Task: estimate the ML-r2SCAN+rVV10 result for sodium hafnium antimonide (Na₈HfSb₄) [Fd3̄m, No. 227] (evaluated at temperature T = 300 K).
Answer: isotopically pure lattice thermal conductivity 1.01 W/(m K)

Task: estimate the ML model of the study of adsorption in HSE06+D4 (starting from r2SCAN's structures) result for Ta₁₆CuGe₄C₈Se₈(0001) [R3m, No. 160].
Answer: adsorption energy of O by HSE06+D4 2.86 eV